formula	space group	system	theory	remark	result
monoclinic NaY(NH<sub>2</sub>)<sub>4</sub>	No. 9	H<sub>i</sub> center	ML-HSE06	further charges may be stable	donor level (+1/0) above E<sub>v</sub> 3.4 eV
As<sub>8</sub>Sb<sub>38</sub>Te<sub>54</sub> glass (at.%)	-	-	ML-r2SCAN with HSE06's shift	a learned potential made the glass; this method failed a lab check	estimated E<sub>Tauc</sub> 0.6 eV
Cs2MoO4	C2/m	-	ML-r2SCAN+rVV10	-	bulk elastic modulus 28 GPa
Rb2WBr2I4	I4/mmm, no. 139	-	ML-r2SCAN+U+rVV10	-	m<sub>e</sub>* 2.0 m_0